Q: What does ML-r2SCAN with HSE06 band edges give for V3Sb on Ge(110) (remark: this method failed a lab check)?
A: The Schottky barrier height for electrons is 0.58 eV.